## MgAg2SiSe3S (Cm), lithium incorporated on the magnesium sublattice (Li_Mg)
ML-r2SCAN with HSE06 band edges results
remark: further charges may be stable
(1-/0) acceptor level below the conduction band: 1.75 eV

## HgMg3Te4 (P-43m), oxygen incorporated on the tellurium sublattice (O_Te)
ML-r2SCAN+rVV10 with HSE06 band edges results
remark: further charges may be stable
(1-/0) acceptor level below the conduction band: 0.06 eV

## CsK2HoP2O8 (P-3m1), zirconium incorporated on the holmium sublattice (Zr_Ho)
ML-HSE06 results
remark: further charges may be stable; 4f levels left out
(1-/0) acceptor level below the conduction band: 0.43 eV

## Sn7SrP10 (P1), lithium incorporated on the strontium sublattice (Li_Sr)
ML-HSE06 results
remark: further charges may be stable
(1-/0) acceptor level below the conduction band: 0.94 eV